According to ML-r²SCAN with HSE06 band edges, the point defect P_Si in sillenite-type bismuth silicon oxide (remark: further charges may be stable) has a (+/0) level relative to the valence band maximum of 3.57 eV.
At the ML-r2SCAN level, Ta₄Rh₉Pd₇ (space group P4/mmm) shows a predicted band gap Eg of 0.00 eV.
At the ML-r2SCAN level, the Hf–C exchange defect in HfC₃O₈ (space group P3₂21) (charge: 0) shows an E_f (close antisite pair) of 3.45 eV.
At the ML-r2SCAN level, Tb7MoBr12 (space group R-3) shows a directionally averaged lattice thermal conductivity κl at 300 K for a monoisotopic composition (Peierls–Boltzmann equation, r2SCAN) of 0.77 W/m-K.
At the ML-DD-RSH-CAM level, Li on Cd's site in CdGaPS (space group R3m) (remark: further charges may be stable) shows a (0/-) level relative to the valence band maximum of 0.34 eV.
At the ML-r²SCAN+rVV10 with HSE06 band edges level, cubic NdHg (100) deposited on orthorhombic CaNb₂O₆ (100) (remark: this method failed a lab check; 4f levels left out) shows an Ec − EF at the interface of 0.49 eV.
According to ML-HSE06, Bi on Pb's site in K2Pb(SO4)2 (space group R-3m) (remark: further charges may be stable) has a (0/-) level relative to the valence band maximum of 4.72 eV.
At the ML-r²SCAN+D3 level, a-Ga₂₂As₂₆Te₁₇Se₃₅ (at.%) (remark: a learned potential made the glass) shows a formation energy per atom of -0.24 eV per atom.
At the ML-HSE06 + SOC level, the interface of Ge₀.₅₃₁₂₅Si₀.₄₆₈₇₅ with Ge₀.₄₀₆₂₅Si₀.₅₉₃₇₅ on InP(110) (remark: this method failed a lab check) shows a conduction band offset Ec(Si₀.₅₉₃₇₅Ge₀.₄₀₆₂₅) − Ec(Si₀.₄₆₈₇₅Ge₀.₅₃₁₂₅) of -0.02 eV.
According to ML-r2SCAN, Cu₂CdHfS₄ (space group P4̄2m) has an optical dielectric constant calculated with r2SCAN of 6.01.
According to ML-HSE06 with spin-orbit coupling, LaMg₂TaO₆ (space group P2₁) has a predicted band gap Eg of 5.81 eV.
At the ML model of the study of a defect (r²SCAN, against HSE06's band edges) level, interstitial H in NiHf3S6 (space group R3) (remark: further charges may be stable) shows an E_f(defect) at EF = (EV + EC)/2 for the most favorable chemical potentials of 1.25 eV.